* LiAs2O5 [Cmcm], (100) surface: ML-DFT-r2SCAN WF 5.25 eV